Surrogate-model predictions for known or invented materials (not simulated directly).

[ML-r2SCAN] U2Ti2N5S2 in P2_1/m, no. 11: states at Fermi level = 0.179 per eV per atom
[ML-r2SCAN] Ba4Cu3Al in Pmm2, no. 25: states at Fermi level = 0.78 per eV per atom